Calculated results with some random noise added

Calculations on migration of interstitial P in GaAs (F-43m) (zinc-blende, charge -1) with approximate HSE06 yield an activation energy for migration (in all three dimensions) of 0.46 eV.
With approximate r2SCAN, we obtain for the interstitial K atom in the +1 charge state in α-Al2O3 a migration barrier (within the (0 0 1) plane) of 3.19 eV.
With approximate HSE06, we obtain for a complex of an extra F atom between lattice sites and the Al-on-Hf substitution at nearest-neighbour separation in monoclinic HfO2 (P21/c) (remark: Al_Hf–F_i(0) can rearrange into a lower defect; Al_Hf–F_i can rearrange into a lower defect) a transition level below conduction band (0/-2) of 3.81 eV.
With approximate HSE06, we obtain for O on S's site next to P on S's site in 2H-MoS2 (P63/mmc) a pair binding energy (O_S(0) + P_S(-1) → O_S–P_S(-1)) of 0.16 eV.
Calculations on F in interstitial configuration in Cu (Fm-3m) (fcc) with approximate r2SCAN yield a migration energy (in all three dimensions) of 0.29 eV.
Calculations on Mg on Si's site next to N on O's site in low quartz (SiO2) with approximate HSE06 (remark: Mg_Si–N_O(-3) may not be converged; Mg_Si–N_O can rearrange into a lower defect) yield a transition level above valence band (-2/-3) of 6.27 eV.
Calculations on Be on the Al site paired with a Zn atom occupying an Al site in wurtzite AlN with approximate HSE06 yield a transition level above valence band (-1/-2) of 1.84 eV.
Calculations on P on the Ge site next to Y substituting for Ge in quartz-type GeO2 with approximate HSE06 (remark: Y_Ge can rearrange into a lower defect) yield a fixed-charge binding energy (q = +1) of 0.79 eV.
Calculations on a silicon atom occupying a hafnium site paired with a vacancy on the hafnium site in hafnon (HfSiO4) with approximate HSE06 (remark: the host may rearrange around Si_Hf–v_Hf(+3); the host may rearrange around Si_Hf–v_Hf(+2)) yield a ε(+3/+2) referenced to the valence band edge of 0.29 eV.
With approximate HSE06, we obtain for a nearest-neighbor pair of Cl substituting for S and Cl replacing a S atom in zinc-blende ZnS a complex binding energy for total charge +2 of -0.57 eV.
Calculations on Mg on the Zn sublattice in the first coordination shell of a vacancy on the In sublattice in crystalline InGaZnO4, with Ga and Zn ordered in rows with approximate HSE06 (remark: Mg_Zn–v_In(-2) can rearrange into a lower defect; Mg_Zn–v_In(-3) can rearrange into a lower defect; Mg_Zn–v_In can rearrange into a lower defect) yield a transition level above valence band (-2/-3) of 1.63 eV.
With approximate HSE06, we obtain for a nearest-neighbor pair of Si substituting for B and B substituting for N in hexagonal BN an energy of the 0/-1 transition above the valence band top of 3.12 eV.